Surrogate-model predictions

[ML-predicted HSE06] monoclinic HfO2 [P21/c], Te_O-Y_Hf pair (remark: shallow levels aren't counted): +3/+1 charge-state transition energy above the VBM = 1.55 eV
[ML-predicted HSE06] beta-Si3N4, complex of silver replacing a silicon atom and a V_N vacancy (remark: shallow levels aren't counted): transition level above valence band (-3/-4) = 5.06 eV
[estimated HSE06] 4H-SiC, Sb_Si-Ti_Si complex (remark: shallow levels aren't counted): location of ε(+1/0) above the valence band edge = 2.54 eV
[estimated HSE06] monoclinic ZrO2, Mo substituting for Zr next to Y at a Zr site (remark: shallow levels aren't counted): position of the 0/-1 level above the VBM = 3.48 eV
[ML-predicted HSE06] diamond cubic Si [Fd-3m], Li_i-Li_i pair (remark: shallow levels aren't counted): energy of the +2/0 transition above the valence band top = 0.96 eV
[estimated HSE06] β-Ga2O3, nearest-neighbor pair of an Y_Ga substitution and lithium in place of one gallium atom (remark: shallow levels aren't counted): transition level above valence band (+1/0) = 1 eV